| Formula | Space group | System | Functional | Result |
|---|---|---|---|---|
| hexagonal OWN₂ | P6₃/mmc, no. 194 | V_N[0], N-rich growth conditions | ML-r2SCAN | ΔE_f 0.26 eV |
| CuTe/ZnO(0001̄) | - | - | ML-r2SCAN | interfacial energy 1.09 J/m^2 |
| Sb₂S₃(100)/TaBO₄(100) heterointerface | - | - | ML-r2SCAN+rVV10 with HSE06 band edges | ΔE_v (Sb₂S₃ relative to TaBO₄) 2.62 eV |
| SnSe(100) [Pnma]/Cu₂CdSiS₄(010) heterointerface | - | - | ML-r2SCAN+rVV10 with HSE06 band edges | ΔE_v (SnSe relative to Cu₂CdSiS₄) 1.01 eV |